| crystal | symmetry | theory | estimated onset above band gap [eV] |
|---|---|---|---|
| monoclinic C5H4NiN2O5 | P21, #4 | ML-r²SCAN+rVV10 shifted to the HSE06 gap | 0.084 |